Surrogate-model predictions for real and hypothetical materials (not calculations):

[ML-r2SCAN] orthorhombic NaGdPb₂O₆ (Pmn2₁, no. 31): mean electron mass = 0.33 m_e